Estimates from a network trained on simulations for real and hypothetical materials (not simulated directly)

orthorhombic iron disilicide, H<sub>i</sub> defect, at the chemical potential limit most favorable to the defect by ML-r²SCAN with HSE06 band edges (remark: further charges may be stable) → formation energy (charge 0, Fermi level at VBM) 2.01 eV
ThOSe (P4/nmm), Ho on Th's site, in the growth that favours it most by ML-r²SCAN with HSE06 band edges (remark: further charges may be stable) → formation energy (charge 0, Fermi level at VBM) 0.78 eV